## CaPt₃Si (space group I4mm)
ML-r2SCAN results
hyperbolic window width: 0.000 eV

## KLaTeS (space group R3m), at 300 K
ML-r2SCAN results
κ-weighted median phonon relaxation time: 10.5 ps